Br2 F2 Nb1 in Immm was studied in ML-r2SCAN+rVV10, where its predicted electronic band gap equals 1.72 eV.

Within ML-r2SCAN+rVV10, H₁₁C₁₆N₇O₆F₃ in P4 is found to have a predicted electronic band gap of 1.34 eV.

TiNiSi4 in P4/mmm was studied in ML-r2SCAN, where its predicted electronic band gap equals 0.00 eV.

Ca2 Cl5 Li1 in P1̄ was studied in ML-r2SCAN+rVV10, where its predicted electronic band gap equals 5.99 eV.